| compound | functional | remark | formation energy [eV/atom] |
|---|---|---|---|
| amorphous yttrium lanthanum tungsten strontium oxynitride (W/(Y+La+W+Sr) = 0.2, La/(Y+La+W+Sr) = 0.19, Sr/(Y+La+W+Sr) = 0.12, N/(N+O) = 0.2) | ML-r²SCAN+rVV10 | a learned potential made the glass | -3.05 |
| amorphous Te91O9 at 2.376 g/cm³ | ML-r²SCAN+rVV10 | a learned potential made the glass | 0.14 |
| amorphous Hf61C20Ta19 oxide | ML-r²SCAN+rVV10 | a learned potential made the glass | -3.30 |
| amorphous Hf0.55Al0.45O1.78 | ML-r²SCAN+rVV10 | a learned potential made the glass | -3.53 |
| amorphous Ge0.35Te0.14Se0.51 | ML-r²SCAN+rVV10 | a learned potential made the glass | -0.14 |
| amorphous Sn71W15Ga14 oxide | ML-r²SCAN+rVV10 | a learned potential made the glass | -1.84 |
| amorphous Co0.86Hf0.09B0.05 | ML-r2SCAN meta-GGA | a learned potential made the glass | 0.02 |
| amorphous Ga0.55In0.22Zn0.18Sn0.05O1.44 | ML-r²SCAN+rVV10 | a learned potential made the glass | -1.87 |
| amorphous As0.33Se0.27S0.4 | ML-r²SCAN+rVV10 | a learned potential made the glass | -0.02 |
| amorphous Fe0.65Zr0.06Si0.18P0.11 | ML-r2SCAN meta-GGA | a learned potential made the glass | -0.21 |
| amorphous Ta0.76La0.15Si0.09 | ML-r2SCAN meta-GGA | a learned potential made the glass | 0.10 |
| amorphous Ni39Y39Bi22 oxide | ML-r²SCAN+rVV10 | a learned potential made the glass | -2.49 |